Machine-learning estimates, not calculations

ML-predicted HSE06 gives C in place of one O atom paired with Lu replacing a Hf atom in HfO2 (space group Pca21) a binding energy of the pair in charge state +1 of 0.6 eV.